# Learned estimates of DFT results for known or invented materials (not calculations)

We ran ML-r2SCAN on Mg16InGa4Fe in C2/m and found that its Drude plasma energy ħΩ_p is 3.96 eV. We ran ML-r2SCAN+rVV10 on La4AsNS2 in P42/mmc and found that its Drude plasma energy ħΩ_p is 3.62 eV.